formula & symmetry & functional & estimated energy gap [eV] \\
\hline
NpS & Pmmm & ML-r2SCAN+rVV10 & 0.00 \\
FeMg$_2$Be & I4/mmm & ML-DFT-r2SCAN & 0.00 \\
CuV$_2$O$_6$ & P4$_2$/mnm & ML-DFT-r2SCAN & 0.13 \\
Ba$_3$GaZr$_2$O$_9$ & P$\bar{3}$m1 & ML-DFT-r2SCAN & 0.00 \\